# ML estimates for real and hypothetical materials (not calculations)

ML-r²SCAN+rVV10 gives amorphous 39.2Al2O3·20.8B2O3·27.2ZrO2·12.8CaO (remark: a learned potential made the glass) a formation energy per atom of -3.1 eV/atom.
ML-DFT (r2SCAN) gives Fe3CrAl4 (space group Cmmm) a predicted band-gap energy of 0.0 eV.
ML-DFT (r2SCAN) gives rhombohedral Sc4RhNiGa2 (space group No. 166) a free-carrier plasma frequency of 4.1 eV.
ML-DFT (r2SCAN) predicts that a crystalline NbTi electrode on a-HfO2 (remark: a learned potential made the glass; this method failed a lab check) has a WF_eff of 3.7 eV.